Values estimated by a neural network for possibly hypothetical materials.

ML-r²SCAN+rVV10 run on a-SiO2–ZrO2 (63 mol% SiO2, 37 mol% ZrO2) (remark: a learned potential made the glass) finished: Young's modulus = 75 GPa
ML-r²SCAN+rVV10 run on a-B0.63Al0.37O0.6N0.6 (remark: a learned potential made the glass) finished: Young's modulus = 124 GPa
ML-r²SCAN+rVV10 run on a-PbO–SrO (68 mol% PbO, 32 mol% SrO) (remark: a learned potential made the glass) finished: Young's modulus = 33.6 GPa
ML-r²SCAN+rVV10 run on a-Fe57N22O10H11 (at.%, 2.140 g/cm3) (remark: a learned potential made the glass) finished: Young's modulus = 142 GPa
ML-r2SCAN meta-GGA run on amorphous Si30Ir43B21Zr6 (remark: a learned potential made the glass; the modulus is about 15% above a fully relaxed glass's) finished: Young's modulus = 166 GPa
ML-r²SCAN+rVV10 run on amorphous La88Ba12 oxide (remark: a learned potential made the glass) finished: Young's modulus = 67 GPa
ML-r²SCAN+rVV10 run on a-Sr10As26Te23Se41 (at.%) (remark: a learned potential made the glass) finished: Young's modulus = 18.9 GPa
ML-r²SCAN+rVV10 run on amorphous La51Ti33Y16 oxide (remark: a learned potential made the glass) finished: Young's modulus = 93 GPa